Surrogate-model predictions

Y in place of one Ga atom paired with interstitial Be in In0.5Ga0.5As, with In and Ga in alternate (001) planes (the real alloy is mostly random) was studied in estimated HSE06, where its binding energy (positive if they attract) (between neutral defects) equals 0.2 eV. The nearest-neighbour pair of the Re-on-Zr substitution and the Hf monovacancy in Hf0.5Zr0.5O2 in hafnia's polar orthorhombic form, with Hf and Zr in alternate (001) planes was studied in ML-HSE06, where its energy lowering upon pairing, Re_Zr(0) + v_Hf(-4) → Re_Zr–v_Hf(-4) equals 0.28 eV. Within ML-estimated HSE06, a Na interstitial beside interstitial Na in α-quartz SiO2 is found to have a stabilization energy of the pair in Na_i(-1) + Na_i(+1) → Na_i–Na_i(0) of 2.23 eV. A nearest-neighbor pair of Sn substituting for Hf and As in place of one Hf atom in ferroelectric orthorhombic HfO2 was studied in ML-estimated HSE06, where its neutral binding energy equals 0.2 eV. C substituting for N adjacent to one P atom in place of a host B atom in bulk hexagonal BN was studied in ML-estimated HSE06, where its neutral complex dissociation energy equals 3.04 eV. Te on O's site next to Zn on Ga's site in β-Ga2O3 was studied in ML-HSE06, where its stabilization energy of the pair in Te_O(+2) + Zn_Ga(-1) → Te_O–Zn_Ga(+1) equals 1.4 eV. Within ML-predicted HSE06, Sr in place of one W atom beside substitutional Mg on the W sublattice in 2H-WSe2 is found to have a pair binding energy (Mg_W(0) + Sr_W(0) → Mg_W–Sr_W(0)) of 1.98 eV. Within ML-predicted HSE06, substitutional B on the Ga site adjacent to an interstitial Na atom in wurtzite GaN in P63mc is found to have a binding energy (positive if they attract) (B_Ga(0) + Na_i(+1) → B_Ga–Na_i(+1)) of 0.26 eV. One O atom in place of a host C atom paired with Zn on the C sublattice at nearest-neighbour distance in diamond was studied in surrogate HSE06, where its binding energy (positive if they attract) (O_C(+1) + Zn_C(-1) → O_C–Zn_C(0)) equals 5.37 eV. The F_O-W_Ti complex in rutile TiO2 was studied in ML-estimated HSE06, where its energy released by the reaction F_O(+1) + W_Ti(0) → F_O–W_Ti(+1) equals 0.03 eV. Te on Ge's site next to interstitial Cl in Ge-I was studied in ML-estimated HSE06, where its pair binding energy (Te_Ge(+2) + Cl_i(0) + e⁻ → Te_Ge–Cl_i(+1)) equals 0.73 eV. A complex of Cr at an interstitial site and one Fe atom in place of a host Al atom at nearest-neighbour separation in wurtzite AlN in P63mc was studied in ML-HSE06, where its binding energy (attraction positive) for Fe_Al(0) + Cr_i(+1) → Fe_Al–Cr_i(+1) equals 0.96 eV. A complex of substitutional N on the O site and an interstitial Cu atom at nearest-neighbour separation in bixbyite In2O3 was studied in surrogate HSE06, where its binding energy (positive if they attract) (N_O(0) + Cu_i(+2) → N_O–Cu_i(+2)) equals 0.63 eV. The first-neighbour pair formed by Li substituting for Ga and a single P atom replacing In in crystalline InGaZnO4, with Ga and Zn ordered in rows was studied in ML-estimated HSE06, where its binding energy for Li_Ga(-2) + P_In(+2) → Li_Ga–P_In(0) equals 1.54 eV. The Sr_Si-Cl_i pair in c-Si was studied in ML-HSE06, where its binding energy (positive if they attract) (between neutral defects) equals 1.64 eV. The Ag_Hf-Ti_Hf complex in HfSiO4 in I41/amd was studied in ML-HSE06, where its binding energy (positive if they attract) (Ag_Hf(-2) + Ti_Hf(0) → Ag_Hf–Ti_Hf(-2)) equals 0.31 eV. Within estimated HSE06, a single Sb atom replacing Si in the first coordination shell of the Cu_Si substitutional defect in orthorhombic Si2N2O is found to have a reaction energy gain for Cu_Si(-1) + Sb_Si(+1) → Cu_Si–Sb_Si(0) of 1.2 eV. Nb on La's site next to interstitial H in A-type La2O3 was studied in ML-estimated HSE06, where its pair binding energy at total charge -3 equals 0.14 eV. The 1NN complex of the Na interstitial with a single S atom replacing O in wurtzite ZnO was studied in ML-estimated HSE06, where its fixed-charge binding energy (q = +1) equals 0.11 eV. Within ML-estimated HSE06, substitutional tin on the germanium sublattice beside calcium on the germanium site in rutile GeO2 is found to have a charge-conserving binding energy for Ca_Ge(-1) + Sn_Ge(0) → Ca_Ge–Sn_Ge(-1) of 0.05 eV. Within estimated HSE06, the 1NN complex of one Li atom in place of a host In atom with the Sb-on-In substitution in zinc-blende InP is found to have a charge-neutral pair binding energy of 2.89 eV. Within surrogate HSE06, the nearest-neighbour pair of a single Zn atom replacing Al and the Cl_i defect in corundum (Al2O3) is found to have a complex binding energy with E_F at the conduction band's bottom of 0.09 eV. Within ML-HSE06, the 1NN complex of a single S atom replacing C with a single Cu interstitial in 4H-SiC is found to have a binding energy in the neutral charge state of 1.31 eV. Within ML-HSE06, Na on the Zr sublattice adjacent to a single Co interstitial in zircon (ZrSiO4) is found to have a pair binding energy (Na_Zr(-2) + Co_i(+2) → Na_Zr–Co_i(0)) of 3.09 eV.